Task: estimate the ML-r2SCAN+D3 result for As62Se25Ga13 glass (remark: a learned potential made the glass).
Answer: formation energy -0.10 eV per atom

Task: estimate the ML-r2SCAN result for the trigonal Li2Sc6Se3S6(2-1-12) surface (P-31m, No. 162).
Answer: E_vac − EF 3.61 eV

Task: estimate the ML-HSE06 + spin-orbit coupling result for the interface of InSb0.25As0.75 with AlSb grown on InAs(001) (remark: this method failed a lab check).
Answer: valence band discontinuity ΔEv (positive if higher in the first layer) 0.08 eV

Task: estimate the ML-DD-RSH-CAM result for the V_{S} defect in rhombohedral Bi2Te2S (R-3m, No. 166) (remark: further charges may be stable).
Answer: E(1+/0) - E_VBM 0.65 eV

Task: estimate the ML-r2SCAN result for the triclinic LaGaO2S(001) surface (P1, No. 1).
Answer: specific surface energy 0.82 J/m²

Q: What does ML-r2SCAN+rVV10 give for the Al-terminated 211 MAX-structured Ti2AlN(0001)–Y(0001) interface (remark: this method failed a lab check)?
A: The interfacial cleavage energy is 2.68 J/m².

Q: What does ML-r2SCAN give for triclinic Zn2Si3Ag4SnO12 (P1, No. 1)?
A: The total (electronic + ionic) dielectric constant is 9.2.

Q: What does ML-r2SCAN+rVV10 give for the anti-rutile-structured Ti2N(101)–Au(001) interface (remark: this method failed a lab check)?
A: The interfacial cleavage energy is 3.22 J/m².

Q: What does ML-r2SCAN+U on a learned potential's paths give for migration of the Sr vacancy in rhombohedral Sr6InCr(BO3)6 (R-3, No. 148) (ion charge: 2, path: the easiest)?
A: The diffusion barrier is 1.85 eV.

Q: What does ML-r2SCAN give for the orthorhombic Y6Ir5Zn(105) surface (Immm, No. 71)?
A: The E_vac − EF is 3.35 eV.

Q: What does ML-r2SCAN+rVV10 give for the orthorhombic LiIn3AlAs3TeS(010) surface (Imm2, No. 44)?
A: The specific surface energy is 0.59 J/m².

Q: What does ML-HSE06 + spin-orbit coupling give for the interface of Ga0.6875In0.3125As with Al0.3125Ga0.6875As0.8125Sb0.1875 grown on GaAs(001) (remark: this method failed a lab check)?
A: The valence band discontinuity ΔEv (positive if higher in the first layer) is -0.02 eV.

Q: What does ML-r2SCAN give for orthorhombic Nb2FeNiB2 (Pmn2_1, No. 31)?
A: The E_form is -0.57 eV per atom.

Task: estimate the ML-r2SCAN+rVV10 result for SrCuAs(10-12) (P6_3/mmc) on top of SnO2(100) (P4_2/mnm) (remark: this method failed a lab check).
Answer: work of separation (WoS) 1.62 J/m²

Task: estimate the ML-r2SCAN+rVV10 result for the Sc-terminated aluminium diboride-structured ScB2(0001)–Pd(001) interface (remark: this method failed a lab check).
Answer: interfacial cleavage energy 5.13 J/m²

Q: What does ML-r2SCAN+rVV10 with HSE06 band edges give for the V_{Sr} defect in monoclinic SrCa3Te6As2 (P2_1, No. 4) (in the growth that favours it most) (remark: further charges may be stable)?
A: The defect formation energy at mid-gap is 1.04 eV.

Task: estimate the ML-r2SCAN result for the tetragonal Sr4SiGe3P8(100) surface (P4_12_12, No. 92).
Answer: ionization energy 4.33 eV

Task: estimate the ML-r2SCAN result for BiV7O19 (P-6c2).
Answer: me* 5.5 mₑ

Task: estimate the ML-r2SCAN with HSE06 band edges result for F on S's site in MgS (Fm-3m) (in the growth that favours it most) (remark: further charges may be stable).
Answer: defect formation energy at mid-gap 0.24 eV

Q: What does ML-r2SCAN+rVV10 give for YAuGeTe3 (P21/m)?
A: The estimated energy band gap is 0.51 eV.

Q: What does ML-r2SCAN+rVV10 give for Ba3LaYS6 (R-3c) (remark: without LO-TO splitting)?
A: The highest phonon wavenumber at q = 0 (without LO–TO splitting) is 302 cm⁻¹.

Q: What does ML-r2SCAN give for Ta5Fe5Si4Ge6 (Pmmm)?
A: The compression modulus is 176 GPa.

Task: estimate the ML-r2SCAN+rVV10 result for I41/amd Mg2NF(001) on P-3m1 BaMg2Bi2(0001) (remark: this method failed a lab check).
Answer: work of separation (WoS) 0.92 J/m²

Task: estimate the ML-r2SCAN result for TaC on GaN(10-10).
Answer: γ_int 1.53 J/m²

Task: estimate the ML-r2SCAN+rVV10 result for Y4Pa3Tl6Sb6Se24 (P-1).
Answer: E_form -1.05 eV per atom

Q: What does ML-HSE06 give for tetragonal Mg3BeCdTe2S3 (I-4m2, No. 119)?
A: The estimated energy band gap is 2.52 eV.

Q: What does ML-r2SCAN+rVV10 give for Nb2O5-Lu2O3 glass (molar ratio 65:35) (remark: a learned potential made the glass)?
A: The ρ is 5.92 g/cm3.

Q: What does ML-HSE06 give for Ba3ZnRu2O9 (P63/mmc)?
A: The estimated energy band gap is 2.71 eV.

Task: estimate the ML-r2SCAN+rVV10 with HSE06 band edges result for a SrO(100) (Fm-3m)/La2O3(01-11) (P-3m1) junction, lattice match 2.
Answer: valence band discontinuity ΔEv (positive if higher in the film) 0.29 eV

Task: estimate the ML-HSE06 result for the Ge_{i} defect in monoclinic Ca6Ge4Te9Se3 (C2/c, No. 15) (remark: further charges may be stable).
Answer: E(1+/0) - E_VBM 1.16 eV

Task: estimate the ML-HSE06 result for monoclinic CsRb2Br3Cl18 (C2, No. 5).
Answer: high-frequency dielectric constant 3.32

Task: estimate the ML-r2SCAN+rVV10 result for rhombohedral AgW2Te4 (R-3m, No. 166).
Answer: shear modulus 24.9 GPa